Estimated by a model fitted to DFT

estimated DFT-HSE06 predicts that La$_{Si}$-Cl$_{C}$ in 4H-carborundum has a pairing energy (Cl$_{C}$[+1] + La$_{Si}$[−1] → (Cl$_{C}$–La$_{Si}$)[0], positive if bound) of 1.56 eV.
surrogate DFT-HSE06 gives Na$_{Zr}$-Hf$_{Zr}$ in monoclinic zirconium oxide [P2$_{1}$/c] a pairing energy (Hf$_{Zr}$[0] + Na$_{Zr}$[+1] → (Hf$_{Zr}$–Na$_{Zr}$)[+1], positive if bound) of -0.06 eV.